Estimates, from a fitted model

# ML-estimated lattice constant [nm]; ML-estimated enthalpy of formation [eV/atom]; ML-estimated volume per atom V₀ [Å³]
tetragonal Gd₅Mg₅Al₁₂Mn₀.₁₃Fe₃.₈₇Si₆ [P4/mmm, no. 123] is 0.894 -0.45 17.55
cubic Co₃S₄Ru [Pm3̄n, no. 223] is 0.6006 -0.50 14.52
tetragonal BaLu₂Ge₂ [I4/mmm, no. 139] is 0.4729 -0.77 27.7
trigonal Cu₂PtC₂ [P3̄m1, no. 164] is 0.3469 0.31 12.13
PbTiO2.76F0.24 [P4mm] is 0.3831 -2.53 13.12
hexagonal Bi₂Y₆Mn [P6̄2m, no. 189] is 0.857 -0.58 28.4
cubic Mn₃Zn₀.₇Co₀.₃N₀.₇₄ [Pm3̄m, no. 221] is 0.4266 -0.26 12.09
rhombohedral Gd₀.₅₆Er₀.₄₄ [R3̄m, no. 166] is 0.3860 -0.09 31.8